Values estimated by a neural network for real and hypothetical materials (not calculations).

Calculations on As and Ga on each other's sites in GaAs2 in Pa-3 (charge: 0) with ML-r2SCAN meta-GGA yield a close anti-site pair energy of 1.26 eV.
With ML-r2SCAN meta-GGA, we obtain for the arsenic–ruthenium anti-site defect pair in ruthenarsenite (RuAs) (charge: 0) a close anti-site pair energy of 4.12 eV.
With ML-r2SCAN meta-GGA, we obtain for the silver–aluminum anti-site defect pair in ordered Al₀.₆In₀.₄AgTe₁.₂Se₀.₈ in P-1 (charge: 0) a close anti-site pair energy of 0.91 eV.
With ML-r²SCAN+rVV10, we obtain for the vanadium–rhenium anti-site defect pair in VRe₂Se₄ in P1 (charge: 0) a close anti-site pair energy of 1.15 eV.
With ML-r2SCAN meta-GGA, we obtain for the gallium–titanium anti-site defect pair in CaYTi₂Ga in C2/c (charge: 0) a close anti-site pair energy of 0.85 eV.
With ML-r2SCAN meta-GGA, we obtain for the gallium–germanium anti-site defect pair in Ca₃Ga₃TaGe₂O₁₄ in P321 (charge: 0) a close anti-site pair energy of 0.78 eV.
With ML-r2SCAN meta-GGA, we obtain for the yttrium–tellurium anti-site defect pair in Y₆Bi₂O₆Te in I4/mmm (charge: 0) a close anti-site pair energy of 8.78 eV.
With ML-r2SCAN meta-GGA, we obtain for the vanadium–copper anti-site defect pair in V₃Cu₂P₃O₁₆ in R-3m (charge: 0) a close anti-site pair energy of 1.37 eV.
With ML-r2SCAN meta-GGA, we obtain for the platinum–silicon anti-site defect pair in Zr₂Pt₃Si₂ in Pbam (charge: 0) a close anti-site pair energy of 2.10 eV.
Calculations on the calcium–zinc anti-site defect pair in SrCaZn₃ in Cmcm (charge: 0) with ML-r2SCAN meta-GGA yield a close anti-site pair energy of 1.32 eV.
Calculations on the scandium–manganese anti-site defect pair in Sc₂MnSn in Fm-3m (charge: 0) with ML-r2SCAN meta-GGA yield a close anti-site pair energy of 0.59 eV.
Calculations on the aluminum–cadmium anti-site defect pair in CdAlAsTe in R3m (charge: 0) with ML-r²SCAN+rVV10 yield a close anti-site pair energy of 0.14 eV.
With ML-r2SCAN meta-GGA, we obtain for the copper–platinum anti-site defect pair in NiPt₄Cu in P3m1 (charge: 0) a close anti-site pair energy of 0.02 eV.
With ML-r2SCAN meta-GGA, we obtain for Zn and Sn on each other's sites in ZnSnO3 in R-3 (charge: 0) a close anti-site pair energy of 1.13 eV.
Calculations on Ge and Si on each other's sites in Zr2Ti15SiGe6 in C2/m (charge: 0) with ML-r2SCAN meta-GGA yield a close anti-site pair energy of 0.13 eV.
With ML-r2SCAN meta-GGA, we obtain for the gallium–barium anti-site defect pair in ordered Ba₀.₅Sr₂.₅Ga₂ in C2/m (charge: 0) a close anti-site pair energy of 1.84 eV.